# Predictions of a model fitted to DFT for materials that may not exist (not calculations)

Calculations on intermetallic Y3Pt4 (space group R-3) with ML-r2SCAN yield a shear modulus μ of 30.6 GPa.